formula, space group, system, method, remark, result
NaTlCaBr4, "Pmn2_1, orthorhombic", -, ML-r²SCAN+rVV10, -, formation enthalpy -1.77 eV per atom
CsKZrS3, C2/c, -, ML-r²SCAN+rVV10, -, electron effective mass m* 1.32 m0
AgScO2, "I-42d, tetragonal", "silver–scandium anti-site defect pair, charge: 0", ML-r²SCAN+rVV10, -, energy required to interchange two atoms on nearby lattice sites 1.77 eV
MnAl2Fe2Ge, "P1, triclinic", -, ML-r2SCAN, -, formation enthalpy -0.14 eV per atom
amorphous Si69Ca31 oxynitride with 73% N, -, -, ML-r²SCAN with HSE06's shift, a learned potential made the glass; this method failed a lab check, predicted optical band gap (Tauc) 4.62 eV
MnRh2Zn, "P4/mmm, tetragonal", -, ML-r2SCAN, -, ωp 4.28 eV
GdGeO3, "Pnma, orthorhombic", "O_i migration, ion charge: -2, path: the easiest", ML-r²SCAN+U on a learned potential's paths, -, activation energy for migration 0.52 eV
glassy Al16As50Se34 (at.%), -, -, ML-r²SCAN+rVV10, a learned potential made the glass, Young's modulus (Y) 28.5 GPa
CaCdF4(114), "I4_1/amd, tetragonal", -, ML-r2SCAN, -, ionisation energy 8.45 eV
Nd3Y21Sc7SbO48, "P-1, triclinic", -, ML-r2SCAN, -, high-frequency dielectric constant ε∞ (r2SCAN) 4.17
glassy Si0.71Y0.18Al0.11O1.19N0.44, -, -, ML-HSE06, a learned potential made the glass, predicted bandgap energy with band tails included 4.67 eV
Cu(111) on PdSi(111) (MnP structure), -, -, ML-r²SCAN+rVV10, this method failed a lab check, work of separation 2.87 J/m^2
"glassy GeO2–HfO2–SnO2 (84 mol% GeO2, 9 mol% HfO2, 7 mol% SnO2)", -, -, ML-r²SCAN+rVV10, a learned potential made the glass, Young's modulus (Y) 52.6 GPa
Ba2Zn2Sb3, "C2/m, monoclinic", -, ML-r²SCAN+rVV10, -, shear modulus 25.1 GPa
glassy (GeO2)0.75(Sc2O3)0.25, -, -, ML-r2SCAN, a learned potential made the glass, formation energy -2.64 eV per atom
ScZnV, "Pnma, orthorhombic", -, ML-r2SCAN, -, electrical resistivity at 300 K 111 uOhm cm
Cd2GaNbO6, "P-1, triclinic", -, ML-HSE06, -, high-frequency dielectric constant ε∞ 4.55
ZnSn2(01-11), "P-3m1, trigonal", -, ML-r2SCAN, -, surface energy 0.38 J/m^2
Ca8BrN4Cl3, P2, -, ML-r2SCAN, -, static dielectric constant ε0 13.8
Mo(111) contact to 1L SnSe, -, -, ML-r²SCAN+rVV10, -, ideal work of separation (unrelaxed) 3.84 J/m^2
Sr10Ca2FeSn6Ru2, P-1, -, ML-r2SCAN, -, electrical resistivity at 300 K 179 uOhm cm
Si(110) covered by PtTe, -, -, ML-r2SCAN, -, interfacial energy 0.02 J/m^2
Ba4Al9CrO19, "I-4m2, tetragonal", -, ML-r2SCAN, -, electron effective mass m* 2.02 m0
ZnSe(110) covered by Ti3SiC2, -, -, ML-r2SCAN, -, interfacial energy -1.24 J/m^2
Cu3Sb2Pt5Rh2, "I4_1/amd, tetragonal", "antimony–platinum anti-site defect pair, charge: 0", ML-r2SCAN, -, energy required to interchange two atoms on nearby lattice sites 1.76 eV
Cs3(SeO4)F, "I4/mcm, tetragonal", evaluated at temperature T = 300 K, ML-r2SCAN, -, monoisotopic lattice thermal conductivity 0.60 W/(m K)
Co13Ni10B6, "Fm-3m, cubic", -, ML-r2SCAN, -, ωp 2.68 eV
Mn3SiH(010), "Cmcm, orthorhombic", -, ML-r2SCAN, -, surface energy 1.52 J/m^2
Ga7BSb8, "F-43m, cubic", "antisite B on the Ga sublattice, optimal growth conditions for forming the defect", ML-r²SCAN+rVV10 with HSE06 band edges, further charges may be stable, formation energy for EF in the middle of the band gap 1.47 eV
Ir6Mg5Ba, "Cmmm, orthorhombic", -, ML-HSE06, -, predicted band gap 0.00 eV
"In0.3125Al0.6875As0.6875Sb0.3125–InxAl1−xAs (x = 0.25) heterointerface, coherently strained to (110)-oriented InP", -, -, ML-HSE06 with spin–orbit coupling, this method failed a lab check, ΔEv (In0.3125Al0.6875As0.6875Sb0.3125 relative to In0.25Al0.75As) 0.41 eV
AlP(001) covered by AgZn, -, -, ML-r2SCAN, -, interfacial energy 0.91 J/m^2